Estimated by a model fitted to DFT

Compound	Functional	Work of separation [J/m²]
film of tetragonal Nb4O5(201) on cubic Mo3Si(111)	ML-estimated r²SCAN+rVV10	3.15
film of AuCu3-type TmIn3(100) on hexagonal Ru2B3(10-12)	ML-estimated r²SCAN+rVV10	3.24